Estimated by a model fitted to DFT

ML-HSE predicts that Ba on Si's site next to Be on Si's site in beta-Si3N4 (space group P63/m) (remark: shallow levels aren't counted) has a (2+/+) defect level below the bottom of the conduction band of 5.77 eV.